{"compound": "monoclinic Sr2Bi2O2Se3", "space_group": "C2/m, monoclinic", "method": "ML-r2SCAN meta-GGA", "F_vib including zero-point energy at 298 K [meV atom⁻¹]": -35}
{"compound": "MgCdS2", "space_group": "I-42d", "method": "ML-r2SCAN meta-GGA", "F_vib including zero-point energy at 298 K [meV atom⁻¹]": -9}
{"compound": "monoclinic SrLa2Re4O12 (strontium lanthanum rhenium oxide)", "space_group": "Pm, monoclinic", "method": "ML-r2SCAN meta-GGA", "F_vib including zero-point energy at 298 K [meV atom⁻¹]": 32}
{"compound": "triclinic Sr2Li2ReBO8", "space_group": "P1, triclinic", "method": "ML-r2SCAN meta-GGA", "F_vib including zero-point energy at 298 K [meV atom⁻¹]": 50}
{"compound": "monoclinic RbHoW2O8 (rubidium holmium tungsten oxide)", "space_group": "C2/c, monoclinic", "method": "ML-r2SCAN meta-GGA", "F_vib including zero-point energy at 298 K [meV atom⁻¹]": 36}
{"compound": "monoclinic Sc2(CN2)S2", "space_group": "C2/m, monoclinic", "method": "ML-r2SCAN meta-GGA", "F_vib including zero-point energy at 298 K [meV atom⁻¹]": 51}
{"compound": "PbTe2", "space_group": "C2/m", "method": "ML-r²SCAN+rVV10", "F_vib including zero-point energy at 298 K [meV atom⁻¹]": -91}
{"compound": "Mg5AlAgTeSe6", "space_group": "I-42m", "method": "ML-r²SCAN+rVV10", "F_vib including zero-point energy at 298 K [meV atom⁻¹]": -24}
{"compound": "H3Gd(CO3)3", "space_group": "Ama2", "method": "ML-r2SCAN meta-GGA", "F_vib including zero-point energy at 298 K [meV atom⁻¹]": 126}
{"compound": "rhombohedral HgMg4Te5 (mercury magnesium telluride)", "space_group": "R3m, rhombohedral", "method": "ML-r²SCAN+rVV10", "F_vib including zero-point energy at 298 K [meV atom⁻¹]": -46}
{"compound": "trigonal Ba4Tc2O9 (barium technetium oxide)", "space_group": "P-3m1, trigonal", "method": "ML-r2SCAN meta-GGA", "F_vib including zero-point energy at 298 K [meV atom⁻¹]": 9}
{"compound": "Li5NCl2", "space_group": "R-3m", "method": "ML-r2SCAN meta-GGA", "F_vib including zero-point energy at 298 K [meV atom⁻¹]": 28}